Estimates for ideal, clean interfaces

When the hexagonal CrSb(10-10)/rhombohedral InSe(0001) interface is calculated with surrogate r2SCAN+rVV10 (remark: this method failed a lab check: work of separation), the work of interfacial separation is 0.1 J m-2.
We ran surrogate r2SCAN+rVV10 on Pnma GdGaO3(001) on F-43m BP(110) and found that its work of interfacial separation is 2.22 J m-2.
We ran surrogate r2SCAN+rVV10 on the orthorhombic Ca2SnO4(101)/tetragonal HgCdTe2(100) [zincblende (110)] interface and found that its work of interfacial separation is 0.63 J m-2.
When β-silicon nitride-type Si3N4(0001) with a TiN(001) overlayer is calculated with surrogate r2SCAN+rVV10 (remark: this method failed its lab check), the work of separation (WoS) is 1.7 J m-2.
We ran surrogate r2SCAN+rVV10 on the rhombohedral PtTe(0001)/orthorhombic NiGe(101) interface and found that its work of interfacial separation is 1.43 J m-2.
When the fcc Ni(110)/rhombohedral RbSmSe2(10-14) interface is calculated with surrogate r2SCAN+rVV10 (remark: this method failed a lab check: work of separation), the work of interfacial separation is 1.55 J m-2.
We ran surrogate r2SCAN+rVV10 on the antifluorite Rh2P(111)/cubic GaAs(111)B interface (remark: this method failed a lab check: work of separation) and found that its work of interfacial separation is 2.18 J m-2.
When Sb(0001) on Nb2C(0001) (anti-CdI2 structure) is calculated with surrogate r2SCAN+rVV10 (remark: this method has passed no lab check, and failed one on pairs that react), the work of separation (WoS) is 2.16 J m-2.